About these data: all values are estimated by a machine-learned model of the named method and are neither calculated nor measured. Some random noise has been added.

In the case of the tungsten (110)-on-palladium silicide (10-11) (Fe2P structure) interface carrying S at 2.3 atoms per nm² (remark: this method has passed no lab check, and failed one on pairs that react), the relaxed work of adhesion from ML-predicted r2SCAN+rVV10 is 2.49 J/m^2.
The ML-predicted r2SCAN+rVV10 functional places the work of separation (relaxed separated slabs minus the joined interface, per unit area, with the impurity on its preferred side) for silver (001) on Ta-ended ditantalum boride (001) (CuAl2 structure) with S impurities at 9.0e14 cm⁻² between them (remark: this method has passed no lab check, and failed one on pairs that react) at 1.03 J/m^2.
The short answer is that the ML-predicted HSE06 binding energy for neutral pair from neutral constituents (positive = bound) for As on S's site next to As on Zn's site in zinc-blende ZnS (F-43m) is 3.8 eV.
The ML-predicted HSE06 prediction for the complex binding energy (positive = bound) for neutral pair from neutral constituents of the complex formed by a Sb substitutional on S and a Cl substitutional on S (SbS–ClS) in tungstenite (tungsten disulfide) (#194) is 1.3 eV.
System: the (Ni_i–Ni_In) defect complex in bixbyite In2O3 (Ia-3); functional: ML-predicted HSE06; binding energy of the complex (isolated defects minus complex) for neutral pair from neutral constituents: 1.6 eV.
